Estimated by a model fitted to DFT

[estimated r²SCAN+rVV10] Fm-3m Co2MnSi(110)/P4/nmm AgLaOS(001) (remark: this method failed a lab check: work of separation): work of separation (WoS) = 1.7 J/m²
[estimated r²SCAN+rVV10] Pm-3m SrMg(100) on Pm-3m ZrRh3(100): work of separation (WoS) = 3.3 J/m²
[estimated r²SCAN+rVV10] I-42m V3S(110) on Pm-3m Ca3PN(100) (remark: this method failed a lab check: work of separation): work of separation (WoS) = 1.8 J/m²
[estimated r²SCAN+rVV10] Pm-3m ScPt3(111)/Ibam SiS2(100) (remark: this method failed a lab check: work of separation): work of separation (WoS) = 0.6 J/m²
[estimated r²SCAN+rVV10] Hf(0001)/Li2O(111) (antifluorite structure) interface (remark: this method failed a lab check: a work of adhesion's change between two substrates): interfacial cleavage energy = 0.9 J/m²
[estimated r²SCAN+rVV10] Fm-3m NiSi2(110)/P4/nmm LaCuOS(001) (remark: this method failed a lab check: work of separation): work of separation (WoS) = 1.5 J/m²
[estimated r²SCAN+rVV10] R3m NiS(11-20)/Cmcm YSi(010): work of separation (WoS) = 2.5 J/m²
[estimated r²SCAN+rVV10] Pnma PtSi(100)/R-3m RbHoS2(11-20) (remark: this method failed a lab check: work of separation): work of separation (WoS) = 1.3 J/m²